# Surrogate-model predictions for materials that may not exist (not simulated directly)

[ML-DFT-HSE06] Sr4N2AtBr in R-3m, Sr on At's site (remark: further charges may be stable): trap level Et − Ev (0/+) = 1.85 eV